# Predictions of a model fitted to DFT for possibly hypothetical materials

Formula  Space group  System  Theory  Energy cost of swapping two nearby atoms [eV]
Ga2Ca2O5  Pnma  one calcium and one gallium atom with their lattice sites swapped, charge: 0  ML-r2SCAN+U  2.22
IrTe2  Fddd  one tellurium and one iridium atom with their lattice sites swapped, charge: 0  ML-r²SCAN  3.38
TaInO4  P2/c  one indium and one tantalum atom with their lattice sites swapped, charge: 0  ML-r²SCAN  1.47
Al4Ni2Sc  Pnma  one nickel and one scandium atom with their lattice sites swapped, charge: 0  ML-r²SCAN  2.72
ZrMn3Rh4  Im-3m  Rh and Zr on each other's sites, charge: 0  ML-r²SCAN  1.46
Sn2NiW  P63/mmc  one nickel and one tungsten atom with their lattice sites swapped, charge: 0  ML-r²SCAN  1.55
RhIrMo  Pnma  one iridium and one molybdenum atom with their lattice sites swapped, charge: 0  ML-r²SCAN  1.20
Nb2Sm2O7  R3m  one samarium and one niobium atom with their lattice sites swapped, charge: 0  ML-r2SCAN+U  2.32